Estimates for ideal, clean interfaces

At the estimated r2SCAN+rVV10 level, K2S(111) on a ZnTe(111)B substrate shows a work of separation of 0.58 J/m².
At the estimated r2SCAN+rVV10 level, MnPd(101) on a BaNb4O6(001) substrate shows a work of separation of 1.58 J/m².
According to estimated r2SCAN+rVV10, In(001) on a CaO(100) substrate (remark: this method failed a lab check: work of separation) has a work of separation of 0.65 J/m².
At the estimated r2SCAN+rVV10 level, Pd3Sn(111) on a BaNbO3(100) substrate shows a work of separation of 1.58 J/m².
At the estimated r2SCAN+rVV10 level, P-3m1 Sm2O2S(01-11) on R-3c InF3(01-12) shows a work of separation of 1.37 J/m².
At the estimated r2SCAN+rVV10 level, NbAs2(20-1) on an Ag(110) substrate shows a work of separation of 1.77 J/m².
According to estimated r2SCAN+rVV10, FeNi(001) on a LaZn(100) substrate has a work of separation of 3.31 J/m².
According to estimated r2SCAN+rVV10, YB6(111) on a Li(110) substrate has a work of separation of 1.35 J/m².
According to estimated r2SCAN+rVV10, MgGeAs2(001) on a rhombohedral CuAlO2(01-12) substrate has a work of separation of 1 J/m².
According to estimated r2SCAN+rVV10, P-4m2 CdZnTe2(001) [zincblende (100)] on Pm-3m CsBr(110) has a work of separation of 0.36 J/m².
At the estimated r2SCAN+rVV10 level, Zn(0001) on B-ended TaB2(0001) (aluminium diboride structure) (remark: this method has passed no lab check, and failed one on pairs that react) shows a work of separation of 1.61 J/m².
At the estimated r2SCAN+rVV10 level, R-3m KYS2(0001) on Fm-3m Rb2PbCl6(111) shows a work of separation of 0.45 J/m².
At the estimated r2SCAN+rVV10 level, Im-3m Ta(110) on Pnma Mg2SiO4(010) (remark: this method failed a lab check: work of separation) shows a work of separation of 1.77 J/m².
At the estimated r2SCAN+rVV10 level, Im-3m Mo(110) on Pca21 CoAsS(120) (remark: this method failed a lab check: work of separation) shows a work of separation of 2.72 J/m².
According to estimated r2SCAN+rVV10, PdAs2(100) on a HfSi2(010) substrate has a work of separation of 2.72 J/m².
According to estimated r2SCAN+rVV10, Sb2Te(0001) on a HoHg(100) substrate has a work of separation of 2.31 J/m².
According to estimated r2SCAN+rVV10, P6/mmm HfB2(0001) on Fm-3m HfB12(111) has a work of separation of 9.2 J/m².
According to estimated r2SCAN+rVV10, SrPd2(111) on a Pm(0001) substrate has a work of separation of 2.08 J/m².
According to estimated r2SCAN+rVV10, ThN(111) on a tetragonal YSi2(103) substrate has a work of separation of 2.45 J/m².
At the estimated r2SCAN+rVV10 level, Cmcm La3TaO7(100) on Fm-3m MgSe(100) shows a work of separation of 0.5 J/m².
At the estimated r2SCAN+rVV10 level, Cu2GeTe3(010) on a W2C(010) substrate shows a work of separation of 2.39 J/m².
According to estimated r2SCAN+rVV10, MgAu(100) on an YPt2(110) substrate has a work of separation of 3 J/m².
At the estimated r2SCAN+rVV10 level, WC(10-10) on a V2AlC(0001) substrate shows a work of separation of 6.43 J/m².
At the estimated r2SCAN+rVV10 level, InF3(01-12) on a MgAl2O4(111) substrate shows a work of separation of 1.41 J/m².